All values below are estimates from a machine-learned model of what the named method would give, not calculations or measurements. Some random noise has been added.

Estimated separation energy per unit area (after relaxation, impurity kept on the side that minimizes the energy) for the NiAl(110)/MnP-type NiSi(111) interface with fluorine at a coverage of 0.44 ML (remark: this method has passed no lab check, and failed one on pairs that react) (ML-estimated r2SCAN+rVV10): 1.31 J m⁻².
The ML-estimated r2SCAN relaxed adhesion energy (work per area to split the interface, minimized over which surface keeps the impurity) for the Pb(111)/X1 oxyorthosilicate-type La2SiO5(100) boundary decorated with oxygen impurities at 2.9e14 cm⁻² (remark: not checked against measurements) is 0.5 J m⁻².
With the ML-estimated r2SCAN functional, the film-substrate work of separation (including relaxation, with the impurity remaining on the surface where it is more stable) for a film of Sn(100) on MnP-type PtSi(210) with 1.2e15 nitrogen atoms per square centimetre at the interface (remark: not checked against measurements) works out to about 1.15 J m⁻².
The value we adopt for the ML-estimated r2SCAN relaxed adhesion energy (work per area to split the interface, minimized over which surface keeps the impurity) of an interface holding magnesium at 0.39 monolayer coverage between Pd(111) and delafossite-type PtCoO2(11-20) (remark: not checked against measurements) is 2.5 J m⁻².
Note on BaO-ended cubic perovskite-type BaSnO3(001) covered first with chlorine impurities at 5.9e14 cm⁻² and then with Pd(111) (remark: not checked against measurements): separation energy per unit area (after relaxation, impurity kept on the side that minimizes the energy) with ML-estimated r2SCAN is about 0.28 J m⁻².
For a system consisting of the Cu(111)/B-ended aluminium diboride-type MgB2(10-14) junction incorporating carbon impurities at 6.8e14 cm⁻² (remark: this method has passed no lab check, and failed one on pairs that react), the ML-estimated r2SCAN+rVV10 work of separation (relaxed, with the impurity staying on whichever surface gives the lower energy) is 1.9 J m⁻².
